At the ML-r2SCAN+rVV10 level, Hf₀.₃₉Al₀.₃₃La₀.₁₉Ta₀.₀₉O₁.₇₈₅ glass (remark: a learned potential made the glass) shows an elastic modulus of 123 GPa.
At the ML-r2SCAN+rVV10 level, amorphous Si94Hf6 oxynitride with 35% N (remark: a learned potential made the glass) shows an elastic modulus of 128 GPa.
According to ML-r2SCAN+rVV10, LaAlSrOxNy glass (La:Al:Sr = 48:30:22, O:N = 84:16) (remark: a learned potential made the glass) has an elastic modulus of 78 GPa.
According to ML-r2SCAN+rVV10, amorphous Ge5P4Se86Te5 (remark: a learned potential made the glass) has an elastic modulus of 12.5 GPa.
According to ML-r2SCAN+rVV10, Ge₂₃Se₁₀Te₆₇ glass (remark: a learned potential made the glass) has an elastic modulus of 19.0 GPa.
At the ML-r2SCAN+rVV10 level, amorphous Ca97Zn3 oxide (remark: a learned potential made the glass) shows an elastic modulus of 68 GPa.
At the ML-r2SCAN+rVV10 level, Hf₀.₈₈Ba₀.₁₂O₁.₈₈ glass (remark: a learned potential made the glass) shows an elastic modulus of 125 GPa.
According to ML-r2SCAN+rVV10, amorphous As24In9Se67 (remark: a learned potential made the glass) has an elastic modulus of 17.4 GPa.
According to ML-r²SCAN, amorphous B62Nb21Fe17 (remark: a learned potential made the glass; the modulus is about 15% above a fully relaxed glass's) has an elastic modulus of 258 GPa.
According to ML-r2SCAN+rVV10, Se₇₃Si₅Te₂₂ glass (remark: a learned potential made the glass) has an elastic modulus of 13.8 GPa.
According to ML-r2SCAN+rVV10, Mg₀.₅₂Si₀.₄₈O₁.₄₈ glass (remark: a learned potential made the glass) has an elastic modulus of 98 GPa.
According to ML-r2SCAN+rVV10, HfSrOxNy glass (Hf:Sr = 92:8, O:N = 94:6) (remark: a learned potential made the glass) has an elastic modulus of 141 GPa.
At the ML-r2SCAN+rVV10 level, Nb₀.₆₂Ta₀.₃Si₀.₀₈O₂.₄₆ glass (remark: a learned potential made the glass) shows an elastic modulus of 70 GPa.
According to ML-r²SCAN, non-crystalline Co₇₂Hf₁₇Ni₁₁ (remark: a learned potential made the glass; the modulus is about 15% above a fully relaxed glass's) has an elastic modulus of 146 GPa.
According to ML-r2SCAN+rVV10, amorphous Ga43As27Se30 (remark: a learned potential made the glass) has an elastic modulus of 52.9 GPa.
At the ML-r2SCAN+rVV10 level, SiGeOxNy glass (Si:Ge = 76:24, O:N = 65:35) (remark: a learned potential made the glass) shows an elastic modulus of 113 GPa.
At the ML-r2SCAN+rVV10 level, Hf₀.₆₈Pb₀.₃₂O₁.₆₈ glass (remark: a learned potential made the glass) shows an elastic modulus of 85 GPa.
At the ML-r2SCAN+rVV10 level, amorphous Si70Zr30 oxynitride with 49% N (remark: a learned potential made the glass) shows an elastic modulus of 143 GPa.
According to ML-r2SCAN+rVV10, amorphous Nb52Zr48 oxide (remark: a learned potential made the glass) has an elastic modulus of 101 GPa.
According to ML-r2SCAN+rVV10, Ge₂₆In₁₂Se₆₂ glass (remark: a learned potential made the glass) has an elastic modulus of 22.6 GPa.
At the ML-r2SCAN+rVV10 level, Ge₄₆Se₁₂Ti₄₂ glass (remark: a learned potential made the glass) shows an elastic modulus of 95 GPa.
According to ML-r2SCAN+rVV10, S₃₉Sb₆₁ glass (remark: a learned potential made the glass) has an elastic modulus of 25.1 GPa.
At the ML-r2SCAN+rVV10 level, Ge₃₉Se₃₂Te₂₉ glass (remark: a learned potential made the glass) shows an elastic modulus of 22.2 GPa.
At the ML-r2SCAN+rVV10 level, Na₀.₇₉Pb₀.₂₁O₀.₆₀₅ glass (remark: a learned potential made the glass) shows an elastic modulus of 36.0 GPa.